Machine-learning estimates, not calculations

formula	theory	remark	result
GaN (0001)A (P63mc) deposited on MoTe2 (0001) (P63/mmc)	ML-predicted r²SCAN+rVV10	-	work per unit area to separate the interface into two free surfaces 0.54 J/m²
Fd-3m Bi2Sn2O7(110) on P63mc CdSe(11-20)	ML-predicted r²SCAN+rVV10	-	work per unit area to separate the interface into two free surfaces 0.38 J/m²
Pm-3m PrMg(100) on F-43m SiC(100)	ML-predicted r²SCAN+rVV10	this method failed a lab check: work of separation	work per unit area to separate the interface into two free surfaces 4.11 J/m²
Ni5Ge3 (100) (C2) deposited on Co (110) (Fm-3m)	ML-predicted r²SCAN+rVV10	-	work per unit area to separate the interface into two free surfaces 3.93 J/m²
CsCl (100) (Pm-3m) deposited on CuAlO2 (01-12) (R-3m)	ML-predicted r²SCAN+rVV10	-	work per unit area to separate the interface into two free surfaces 0.63 J/m²
B-terminated ZrB2 (0001) (aluminium diboride type) covered by Zr (0001)	ML-predicted r²SCAN+rVV10	this method has passed no lab check, and failed one on pairs that react	reversible work per unit area to separate the interface into two free surfaces 7.97 J/m²
P-62m TaN(10-11) on Fm-3m ZrN(100)	ML-predicted r²SCAN+rVV10	-	work per unit area to separate the interface into two free surfaces 2.31 J/m²
Cr3C2 (100) (Pnma) deposited on PbTiO3 (100) (Pm-3m)	ML-predicted r²SCAN+rVV10	this method failed a lab check: work of separation	work per unit area to separate the interface into two free surfaces 2.85 J/m²